ML estimates for possibly hypothetical materials:

Within ML-r2SCAN+rVV10, cubic CsHgF3(100) with a hexagonal GaN(10-10) overlayer (remark: this method failed a lab check) is found to have a separation work of 2.01 J m⁻².

orthorhombic PbZrO3(001) with a hexagonal Nb(0001) overlayer was studied in ML-r2SCAN+rVV10 (remark: this method failed a lab check), where its separation work equals 2.31 J m⁻².

Within ML-r2SCAN+rVV10, cubic Xe(111) with an orthorhombic MgB4(100) overlayer (remark: this method failed a lab check) is found to have a separation work of 0.16 J m⁻².

Within ML-r2SCAN+rVV10, hexagonal AuSn(10-10) with a tetragonal MnIr(112) overlayer (remark: this method failed a lab check) is found to have a separation work of 2.88 J m⁻².

tetragonal PdS(001) with a hexagonal WC(10-10) overlayer was studied in ML-r2SCAN+rVV10 (remark: this method failed a lab check), where its separation work equals 2.02 J m⁻².

Within ML-r2SCAN+rVV10, cubic LaSb(100) with a γ′-Cu3Al(001) overlayer (remark: this method failed a lab check) is found to have a separation work of 1.50 J m⁻².

Within ML-r2SCAN+rVV10, monoclinic TaS3(10-1) with an orthorhombic LiC(011) overlayer (remark: this method failed a lab check) is found to have a separation work of 0.26 J m⁻².

Within ML-r2SCAN+rVV10, tetragonal YSi2(001) with a rhombohedral SrCN2(01-12) overlayer (remark: this method failed a lab check) is found to have a separation work of 0.69 J m⁻².

Within ML-r2SCAN+rVV10, TlGaSb2(112) (P-4m2) [zincblende (110)] with an orthorhombic TiSi(001) overlayer (remark: this method failed a lab check) is found to have a separation work of 1.41 J m⁻².

Within ML-r2SCAN+rVV10, orthorhombic SrRuO3(010) with a rhombohedral CuAlO2(01-12) overlayer (remark: this method failed a lab check) is found to have a separation work of 2.07 J m⁻².

tetragonal CuAlS2(103) with a fergusonite PrNbO4(110) overlayer was studied in ML-r2SCAN+rVV10 (remark: this method failed a lab check), where its separation work equals 1.29 J m⁻².

Fm-3m Pd(111) on P4/ncc Sr3SiO5(110) was studied in ML-r2SCAN+rVV10 (remark: this method failed a lab check), where its separation work equals 1.10 J m⁻².

Td-WTe2(001) with a WC-type MoP(10-10) overlayer was studied in ML-r2SCAN+rVV10 (remark: this method failed a lab check), where its separation work equals 0.43 J m⁻².

Pm-3m Fe4N(110) on F-43m ZnS(100), fit 2 was studied in ML-r2SCAN+rVV10 (remark: this method failed a lab check), where its separation work equals 2.20 J m⁻².

Within ML-r2SCAN+rVV10, C15 YPt2(100) with a tetragonal BaTiO3(100) overlayer (remark: this method failed a lab check) is found to have a separation work of 2.63 J m⁻².

Within ML-r2SCAN+rVV10, hexagonal WC(11-20) with a β-Ta2N(0001) overlayer, coincidence cell 4 (remark: this method failed a lab check) is found to have a separation work of 6.21 J m⁻².